## Y2Al2GeS8 (space group Cmc21), at 300 kelvin
ML-r2SCAN results
upper cut-off frequency enclosing 50% of the integrated spectral thermal conductivity κ(ω): 38.8 cm⁻¹